# Values estimated by a neural network (not calculations)

nickel cobalt lead fluoride (NiCoPbF6) (P4_2nm) was studied in ML-r²SCAN+U, where its widest phononic band gap equals 11 1/cm. Within ML-r²SCAN+U, zinc indium tungsten fluoride (ZnIn2WF6) (Fm-3m) is found to have a widest phononic band gap of 69 1/cm. potassium scandium hafnium oxide (K3ScHf2O7) (P6_3/mmc) was studied in ML-r²SCAN, where its widest phononic band gap equals 34 1/cm. Within ML-r²SCAN, calcium zinc sulfide (Ca3ZnS4) (P2/c) is found to have a widest phononic band gap of 0 1/cm. CsK2ZnH5 (I4/mcm) was studied in ML-r²SCAN, where its widest phononic band gap equals 568 1/cm. europium gallium oxide (EuGa2O4) (Pbcn) was studied in ML-r²SCAN, where its widest phononic band gap equals 37 1/cm. magnesium zinc selenide (MgZn4Se5) (P3m1) was studied in ML-r²SCAN+rVV10, where its widest phononic band gap equals 55 1/cm. rubidium thallium fluoride (RbTlF4) (Pbcm) was studied in ML-r²SCAN, where its widest phononic band gap equals 36 1/cm. IrPd6SeCl14 (P3) was studied in ML-r²SCAN+U+rVV10, where its widest phononic band gap equals 28 1/cm. Within ML-r²SCAN+rVV10, copper chromium tin sulfide (CuCrSnS4) (Imma) is found to have a widest phononic band gap of 4 1/cm. americium silver fluoride (AmAg2F5) (Pnma) was studied in ML-r²SCAN, where its widest phononic band gap equals 9 1/cm. copper telluride (Cu7Te10) (R32) was studied in ML-r²SCAN+rVV10, where its widest phononic band gap equals 15 1/cm.